| crystal | symmetry | system | functional | work function φ [eV] |
|---|---|---|---|---|
| tetragonal InAg10Rh7Au2 (001) | P4/mmm, #123 | - | ML-r2SCAN | 4.67 |
| tetragonal Zr2Mg3 (001) | I4/mmm, #139 | - | ML-r2SCAN | 3.27 |
| tetragonal PrCr2Si2C (113) | P4/mmm, #123 | - | ML-r2SCAN | 3.90 |
| hexagonal ZrAl2 (10-12) | P6/mmm, #191 | - | ML-LDA | 4.18 |
| orthorhombic YMn4Fe8 (112) | Fmm2, #42 | - | ML-r2SCAN | 3.82 |
| Ba3Cu2Ge4 | C2/m | (10-1) surface | ML-r2SCAN | 2.87 |
| tetragonal NiP3 (301) | I4/mmm, #139 | - | ML-r2SCAN | 5.01 |
| monoclinic NbSe2 (20-1) | C2/m, #12 | - | ML-r2SCAN+rVV10 | 5.37 |
| tetragonal LiCr2As3 (110) | P4/mmm, #123 | - | ML-r2SCAN+rVV10 | 4.37 |
| hexagonal Ni (11-20) | P6_3/mmc, #194 | - | ML-r2SCAN | 4.53 |
| hexagonal Ca2Fe9P8Ru3 (21-31) | P-6m2, #187 | - | ML-r2SCAN | 4.05 |
| Ni3GeP | Cm | (20-1) surface | ML-r2SCAN+D4 | 4.91 |
| orthorhombic NaCdBi (201) | Pnma, #62 | - | ML-r2SCAN+rVV10 | 3.58 |
| orthorhombic TmFeAl (010) | Amm2, #38 | - | ML-r2SCAN | 3.71 |
| Pd5Si4 | I4/m | (301) surface | ML-r2SCAN | 4.78 |
| cubic SrErTe4 (110) | F-43m, #216 | - | ML-r2SCAN | 4.61 |